Estimates, from a fitted model

# ML-estimated ionization energy IE [eV]; ML-estimated Debye temperature [K]; ML-estimated elastic modulus [GPa]; ML-estimated formation enthalpy [eV/at.]
HgH2C2BrN3 7.20, 159, 15.6, 0.14
Ge3As2 5.04, 298, 87, -0.05
Sr0.98Ca0.02AgAs 3.90, 231, 82, -0.83
AlZn9P7 5.36, 351, 104, -0.42
BaSnSeF 4.17, 214, 54, -2.27
SbP 4.89, 253, 69, -0.04
Cu1.81Ag0.19SnS3 5.55, 272, 65, -0.40
In0.1Ga0.9As 5.43, 326, 104, -0.39